According to ML-r²SCAN+rVV10 and r²SCAN, NaPrSe2 [R-3m] has a highest infrared-active longitudinal optical mode frequency of 218 cm-1.
According to ML-r²SCAN+rVV10, Ba3TeSe2 [Immm] (evaluated at temperature T = 300 K) has a κL of 5 W m⁻¹ K⁻¹.
At the ML-r²SCAN with spin–orbit coupling level, Ba3Lu2(SeO3)6 [R-3c] shows a SOC-induced conduction-band spin splitting of 0 meV.
According to ML-r2SCAN, LiAl2Pt2 [P4/mbm] has an elastic modulus (E) of 143 GPa.
At the ML-r²SCAN+rVV10 level, Nb12H10BrAgN6 [P-1] shows a longitudinal sound velocity of 5.4 km/s.
At the ML-r2SCAN level, U8Cu3Pt4 [C2/m] shows an atomic volume of 20 Å3/atom.
At the ML-r2SCAN level, Tm2IrGe3 [P6/mmm] shows an imaginary part of the interband dielectric function at 0.75 eV of 25.
According to ML-r2SCAN, SrBe2Si4GeN2O10 [Cc] has an estimated volume deformation potential of the minimum direct band gap of -5.4 eV.